Estimated by a model fitted to DFT

compound  symmetry  case  method  remark  result
beta-Ga2O3  C2/m  Ca_Ga-Ni_i complex  surrogate HSE06  shallow levels aren't counted  +2/+1 ionization level above the VBM 0.19 eV
bixbyite Y2O3  -  In at an Y site next to an extra, interstitial Be atom  ML-estimated HSE06  shallow levels aren't counted  transition level for 0/-1 relative to the VBM 5.14 eV
InGaZnO4  P2/m  single Ag atom replacing In next to Ga occupying one Zn site, an ordered alloy  ML-estimated HSE06  shallow levels aren't counted  0/-1 ionization level above the VBM 1.1 eV
2H-AlN  -  nearest-neighbour configuration of substitutional B on the Al site and substitutional Sn on the Al site  ML-predicted HSE06  shallow levels aren't counted  transition level above valence band (+2/+1) 0 eV
4H-SiC  -  nearest-neighbour pair of O occupying one C site and As substituting for C  estimated HSE06  shallow levels aren't counted  transition level for +3/+1 relative to the VBM 1.31 eV
rutile SnO2  P42/mnm  B on Sn's site next to C on O's site  ML-predicted HSE06  shallow levels aren't counted  position of the +5/+3 level above the VBM 1.43 eV
zinc-blende ZnS  -  S on the Zn site next to substitutional Y on the Zn sublattice  ML-predicted HSE06  shallow levels aren't counted  ε(0/-1) above the valence band maximum 2.04 eV
Hf0.5Zr0.5O2 in hafnia's polar orthorhombic form, with Hf and Zr in alternate (001) planes  -  lithium interstitial beside magnesium substituting for hafnium  ML-predicted HSE06  shallow levels aren't counted  transition level above valence band (+1/-1) 0.91 eV
zinc-blende InP  -  Ti on In's site next to interstitial Fe  ML-HSE06  shallow levels aren't counted  location of ε(+2/+1) above the valence band edge 0.51 eV
zinc-blende GaAs  -  single Mg atom replacing Ga adjacent to an interstitial F atom  ML-predicted HSE06  shallow levels aren't counted  position of the 0/-2 level above the VBM 0.57 eV
SiGe, ordered as zinc blende (the real alloy is random)  -  first-neighbour pair formed by Al substituting for Si and O on the Ge sublattice  surrogate HSE06  shallow levels aren't counted  +1/0 thermodynamic level (from VBM) 0.57 eV
anatase TiO2  I41/amd  Ga occupying one Ti site in the first coordination shell of the La_Ti substitutional defect  ML-estimated HSE06  shallow levels aren't counted  ε(+1/0) referenced to the valence band edge 0.77 eV
monoclinic ZrO2  -  Nb on the Zr sublattice and one S atom in place of a host O atom side by side  surrogate HSE06  shallow levels aren't counted  location of ε(+3/+1) above the valence band edge 1.73 eV
α-Al2O3  -  Fe_Al-H_i complex  ML-estimated HSE06  shallow levels aren't counted  thermodynamic +2/+1 level above the valence band 0.7 eV
CuAu-type InGaAs2  -  complex of Re in place of one In atom and W replacing an In atom, an ordered alloy  estimated HSE06  shallow levels aren't counted  transition level for +3/+2 relative to the VBM 0.08 eV
beta-Si3N4  P63/m  single S atom replacing N immediately neighbouring a vacancy left by a missing N atom  ML-predicted HSE06  shallow levels aren't counted  0/-1 level, VBM-referenced 4.29 eV
C  Fd-3m  one H atom in an interstitial position as a nearest neighbour of one Cu atom in an interstitial position  ML-estimated HSE06  shallow levels aren't counted  transition level above valence band (+1/0) 1.55 eV
bulk 2H-WS2  -  Sn at a site normally held by W as a nearest neighbour of Sn at a site normally held by W  ML-estimated HSE06  shallow levels aren't counted  0/-1 level, VBM-referenced 0.08 eV
bulk 2H-WSe2  -  Zr on W's site next to interstitial Li  surrogate HSE06  shallow levels aren't counted  thermodynamic charge transition level (0/-1) from the valence band 0.14 eV
polar orthorhombic HfO2  -  As-on-O substitution next to an extra Co atom between lattice sites  estimated HSE06  shallow levels aren't counted  transition level above valence band (+3/+2) 2.03 eV
α-quartz GeO2  -  nearest-neighbour configuration of Mg at a site normally held by Ge and In occupying one Ge site  surrogate HSE06  shallow levels aren't counted  position of the 0/-1 level above the VBM 1.87 eV
wurtzite BeO  P63mc  Mg_Be-Te_O pair  ML-predicted HSE06  shallow levels aren't counted  +3/+2 thermodynamic level (from VBM) 0.57 eV
silicon  -  interstitial Na beside interstitial Co  ML-predicted HSE06  shallow levels aren't counted  +2/+1 level, VBM-referenced 0.71 eV
diamond-cubic Ge  Fd-3m  N_Ge-O_Ge pair  ML-estimated HSE06  shallow levels aren't counted  transition level above valence band (+1/0) 0.65 eV